- Ga3LaC3 [P21/m]: ML-r2SCAN cohesive energy 5.19 eV/atom